{"formula": "Ba3FeRhO6", "sg": "#167", "case": "(01-12) surface plane", "xc": "ML-r²SCAN+U", "IP [eV]": 2.78}
{"formula": "amorphous As17Ge25Se58", "xc": "ML-r²SCAN+rVV10", "remark": "a learned potential made the glass", "mass density [g/cc]": 4.32}
{"formula": "MnCuBe6", "sg": "#227", "xc": "ML-PBEsol", "intrinsic resistivity at 300 K [μΩ·cm]": 23.4}
{"formula": "Pr3NS3", "sg": "#62", "xc": "ML-r2SCAN", "bulk elastic modulus [GPa]": 62}